Estimates for ideal, clean interfaces

| Formula | Theory | Remark | Interfacial work of separation [J m-2] |
|---|---|---|---|
| NbTe4(100) grown on V3Ge(100) | estimated r2SCAN+rVV10 | - | 2.35 |
| LuPd(100) grown on BaTe(100) | estimated r2SCAN+rVV10 | this method failed a lab check: work of separation | 1.07 |
| AgGaS2(101) grown on K2MgH4(001) | estimated r2SCAN+rVV10 | - | 0.53 |
| Nb2B3(010) grown on CaF2(111) | estimated r2SCAN+rVV10 | this method failed a lab check: work of separation | 0.89 |
| RbF(100) grown on InGaO3(0001) | estimated r2SCAN+rVV10 | - | 0.48 |
| LaZn(110) grown on PbF2(110) | estimated r2SCAN+rVV10 | this method failed a lab check: work of separation | 1.94 |
| Pm-3m LaSn3(111) on Fm-3m Ca(111) | estimated r2SCAN+rVV10 | - | 1.6 |
| Fm-3m HfN(100) on R-3m RbNdSe2(10-14) | estimated r2SCAN+rVV10 | this method failed a lab check: work of separation | 0.96 |